ML-r²SCAN+rVV10 with HSE06 band edges gives P42/mnm CoF2(110) on I-42d CuAlTe2(103) a valence band step from CuAlTe2 to CoF2 of -2.46 eV.